Machine-learning estimates, not calculations

When Li at an interstitial site and the Li_i defect on neighbouring sites in wurtzite GaN [P63mc] is calculated with ML-predicted HSE06, the binding energy (positive if they attract) (Li_i(+1) + Li_i(+1) → Li_i–Li_i(+2)) is -0.29 eV.
When the In_Hf-C_i pair in monoclinic HfO2 is calculated with estimated HSE06, the energy released by the reaction In_Hf(-1) + C_i(0) → In_Hf–C_i(-1) is 0.33 eV.
When a nearest-neighbor pair of Si substituting for Ga and a Mo_Ga substitution in β-Ga2O3 is calculated with ML-estimated HSE06, the complex binding energy for total charge +4 is -0.87 eV.